# Neural-network predictions for known or invented materials (not first-principles results)

crystal  space group  case  theory  remark  result
Ba2CoTaO6  Cc  (130) surface  ML-r²SCAN  -  IP 4.5 eV
orthorhombic Co1 Sc1 Yb2  Pnna  (001) surface plane  ML-r²SCAN  -  work function 2.7 eV
monolayer SnO/NiAl(110) interface  -  -  ML-r2SCAN+rVV10  -  ideal work of separation (unrelaxed) 1.1 J m⁻²
Zr2SnO5  Cmc21  (310) surface  an ML model of the study of adsorption in HSE06+D4 (starting from r2SCAN's structures)  -  energy of adsorption of hydrogen from D4-corrected HSE06 0.3 eV
Zr6PdIn2  P-62m  (10-10) surface  an ML model of the study of adsorption in HSE06 (starting from r2SCAN's structures)  -  energy of adsorption of H2O from the Heyd–Scuseria–Ernzerhof (HSE06) functional -1.1 eV
monoclinic Ag1 Nd1 O8 W2  C2/m  (111) surface plane, from the bulk band edges  ML-HSE  4f levels left out  IP 7.7 eV
monoclinic Cl2 Li3 S10 Se4  C2/m  (11-1) surface plane  ML-r2SCAN+U  -  specific surface energy 0.1 J m⁻²
tetragonal Hf4 Rh5 Zr1  P4/mmm  (001) surface plane  ML-RPBE  -  E_ads(H) from RPBE -0.5 eV
Ge(111)/SrVO3 interface  -  -  ML-r2SCAN with HSE06 band edges  this method failed a lab check  electron Schottky barrier 0.4 eV
orthorhombic Ce2 Mn1 N3  Immm  neutral nitrogen vacancy defect (Vac(N)), at the N-rich extreme  ML-r²SCAN  -  defect formation enthalpy ΔH_f 1.8 eV
P-421m BaS3(001) on F-43m InAs(111)A  -  -  ML-r2SCAN+rVV10 with HSE06 band edges  -  valence band offset of BaS3 with respect to InAs -0.9 eV
Sb(0001)/MnP-type NiGe(111) interface  -  -  ML-r2SCAN+rVV10  this method failed a lab check  W_sep 0.9 J m⁻²
Tl2PbThSe4  P2/m  -  ML-DD-r2SCANH with spin-orbit coupling  -  estimated electronic band gap 1.5 eV
monoclinic Al1 B1 Ge1 O6 Sr1  P2_1/c  -  ML-r²SCAN  -  hole effective mass m_h* 8 m₀
P63/mmc MoS2(0001) on Pnma LaFeO3(110)  -  -  ML-r2SCAN+rVV10  this method failed a lab check  W_sep 0.4 J m⁻²
Hf3Co/amorphous HfSiO4  -  -  ML-r²SCAN  a learned potential made the glass  work of separation W_sep without relaxation 2.9 J m⁻²
bcc Cs(110)/hexagonal MoN(10-11), lattice match 3  -  -  ML-r2SCAN+rVV10  this method failed a lab check  W_sep 1.0 J m⁻²
CdS0.75Te0.25–In0.5625Al0.4375As heterointerface (substrate: InAs0.875P0.125(110))  -  -  ML-HSE06+SOC  this method failed a lab check  valence band offset of CdS0.75Te0.25 with respect to In0.5625Al0.4375As -0.6 eV
tetragonal Ca1 Cs2 I4  I4/mmm  -  ML-r2SCAN+rVV10  -  electron band mass 0.5 m₀
a-Ta2O5-Sc2O3-GeO2 (molar ratio 91.2:4.9:3.9)  -  -  ML-r2SCAN+rVV10  a learned potential made the glass  formation energy relative to the pure elements -3.0 eV/atom
triclinic F1 O3 Ta1 Zn1  P-1  substitutional aluminum on the zinc site (Al(Zn))  ML-r2SCAN with HSE06 band edges  further charges may be stable  (+1/0) charge transition level above the VBM 5.0 eV
monolayer PdSe2/NiSi2(110) interface  -  -  ML-r2SCAN+rVV10 with HSE06 band edges  this method failed a lab check  electron Schottky barrier 1.0 eV
monoclinic Bi3 Cl1 Se4  C2/m  -  ML-r²SCAN  -  high-frequency dielectric constant 11
Zr2C  R-3m  (0001) surface  ML-DFT-LDA  -  specific surface energy 1.7 J m⁻²